These calculated values have been blurred a little, so none is exact

{"compound": "CdTe", "space_group": "No. 216", "system": "cadmium-vacancy-assisted migration of cadmium-site copper, zinc-blende, triply negative", "method": "approximate DFT (r2SCAN)", "remark": "The guest and the vacancy have formal charges of one sign, so they may repel, and be kept together only by the definition", "migration barrier (in all three dimensions) [eV]": 1.16}
{"compound": "HfO2", "space_group": "Pca21", "system": "Mg on Hf's site next to Mg on Hf's site", "method": "approximate hybrid DFT (HSE06)", "remark": "the host may rearrange around Mg_Hf(0)", "binding energy (positive if they attract) (Mg_Hf(-2) + Mg_Hf(0) → Mg_Hf–Mg_Hf(-2)) [eV]": 1.32}
{"compound": "anatase TiO2", "space_group": "No. 141", "system": "aluminum-magnesium pair (AlTi–MgTi)", "method": "approximate hybrid DFT (HSE06)", "remark": "the host may rearrange around Al_Ti–Mg_Ti(0)", "binding energy (positive if they attract) (between neutral defects) [eV]": 1.39}
{"compound": "θ-Al2O3", "space_group": "No. 12", "system": "fluorine-hafnium pair (FO–HfAl)", "method": "approximate hybrid DFT (HSE06)", "transition level above valence band (0/-1) [eV]": 5.08}
{"compound": "rhombohedral perovskite LaAlO3", "system": "calcium-silicon pair (CaLa–SiAl)", "method": "approximate hybrid DFT (HSE06)", "binding energy (positive if they attract) (between neutral defects) [eV]": 5.21}
{"compound": "Si2N2O", "space_group": "Cmc21", "system": "N on O's site next to O on N's site", "method": "approximate hybrid DFT (HSE06)", "binding energy (positive if they attract) (N_O(-1) + O_N(-1) → N_O–O_N(-2)) [eV]": 0.05}
{"compound": "MgO", "space_group": "Fm-3m", "system": "Cl migration by the vacancy mechanism, rock-salt, on O's site, paired with a vacancy of O, charge +3", "method": "approximate DFT (r2SCAN)", "migration barrier (in all three dimensions) [eV]": 2.07}
{"compound": "HfSiO4", "space_group": "I41/amd", "system": "Y on Hf's site next to interstitial H", "method": "approximate hybrid DFT (HSE06)", "binding energy (positive if they attract) (between neutral defects) [eV]": 6.22}
{"compound": "BeO", "space_group": "No. 186", "system": "Co(i) diffusion, wurtzite, net charge 0, unpaired electrons: 1", "method": "approximate DFT (r2SCAN)", "migration barrier (within the (0 0 1) plane) [eV]": 0.26}
{"compound": "zinc-blende SiGe", "space_group": "No. 216", "system": "gallium-tin pair (GaSi–SnGe), modeled as an ordered alloy", "method": "approximate hybrid DFT (HSE06)", "remark": "Sn_Ge(0) can rearrange into a lower defect", "binding energy (positive if they attract) (Ga_Si(-1) + Sn_Ge(0) → Ga_Si–Sn_Ge(-1)) [eV]": 0.35}
{"compound": "2H-AlN", "system": "calcium-vacancy pair (CaAl–VAl)", "method": "approximate hybrid DFT (HSE06)", "remark": "Ca_Al–v_Al(-4) may not be converged; Ca_Al–v_Al can rearrange into a lower defect", "transition level above valence band (-3/-4) [eV]": 3.36}
{"compound": "low quartz (SiO2)", "system": "tin-sodium pair (Sn(Si)–Na(i))", "method": "approximate hybrid DFT (HSE06)", "binding energy (positive if they attract) (Sn_Si(0) + Na_i(+1) → Sn_Si–Na_i(+1)) [eV]": -0.07}
{"compound": "HfZrO4", "space_group": "No. 7", "system": "scandium-yttrium pair (ScHf–YZr), modeled as an ordered alloy", "method": "approximate hybrid DFT (HSE06)", "remark": "the host may rearrange around Sc_Hf–Y_Zr(+2); the host may rearrange around Sc_Hf–Y_Zr(+1)", "transition level above valence band (+2/+1) [eV]": 0.39}
{"compound": "Ge", "space_group": "Fd-3m", "system": "Ni migration by the interstitial mechanism, diamond-cubic, charge 0", "method": "approximate DFT (r2SCAN)", "migration barrier (in all three dimensions) [eV]": 0.39}
{"compound": "4H-SiC", "system": "boron-boron pair (BC–BSi)", "method": "approximate hybrid DFT (HSE06)", "transition level above valence band (0/-1) [eV]": 0.87}
{"compound": "α-GaN", "system": "arsenic-beryllium pair (AsN–BeGa)", "method": "approximate hybrid DFT (HSE06)", "remark": "As_N–Be_Ga(+4) can rearrange into a lower defect; As_N–Be_Ga(+4) has rearranged away from the named sites; As_N–Be_Ga(+4) may not be converged; As_N–Be_Ga can rearrange into a lower defect", "binding energy (positive if they attract) (Fermi level at the valence band's top) [eV]": 2.77}
{"compound": "InP", "space_group": "No. 216", "system": "indium-vacancy-assisted migration of indium-site boron, zinc-blende, triply negative", "method": "approximate hybrid DFT (HSE06)", "migration barrier (in all three dimensions) [eV]": 2.81}
{"compound": "GeO2", "space_group": "No. 152", "system": "Fe(i) diffusion, α-quartz, triply positive, unpaired electrons: 5", "method": "approximate DFT (r2SCAN)", "migration barrier (along [0 0 1]) [eV]": 0.23}
{"compound": "diamond cubic Si", "system": "tin-nickel pair (Sn(Si)–Ni(i))", "method": "approximate hybrid DFT (HSE06)", "remark": "Sn_Si–Ni_i(0) is lower with its parts further apart", "binding energy (positive if they attract) (Sn_Si(0) + Ni_i(0) → Sn_Si–Ni_i(0)) [eV]": -0.36}
{"compound": "C", "space_group": "No. 227", "system": "silicon-tin pair (SiC–SnC)", "method": "approximate hybrid DFT (HSE06)", "remark": "Si_C–Sn_C(-2) may not be converged", "transition level above valence band (0/-2) [eV]": 4.89}
{"compound": "zinc-blende ZnS", "space_group": "No. 216", "system": "silver-sodium pair (AgZn–NaZn)", "method": "approximate hybrid DFT (HSE06)", "binding energy (positive if they attract) (Ag_Zn(+1) + Na_Zn(-1) → Ag_Zn–Na_Zn(0)) [eV]": 1.06}
{"compound": "fluorite CaF2", "system": "vacancy-fluorine pair (Vac(Ca)–F(i))", "method": "approximate hybrid DFT (HSE06)", "remark": "the host may rearrange around v_Ca–F_i(+1)", "transition level above valence band (+1/0) [eV]": 1.09}
{"compound": "ZnTe", "space_group": "No. 216", "system": "interstitial vanadium diffusion, zinc-blende, doubly positive, unpaired electrons: 3", "method": "approximate DFT (r2SCAN)", "remark": "The search reached its limit of time before it had tried every likely hop, so a lower path is likelier than usual", "migration barrier (in all three dimensions) [eV]": 2.07}
{"compound": "NiSi", "space_group": "No. 62", "system": "silicon-vacancy-assisted migration of silicon-site germanium, orthorhombic", "method": "approximate DFT (r2SCAN)", "migration barrier (along [0 1 0]) [eV]": 0.9}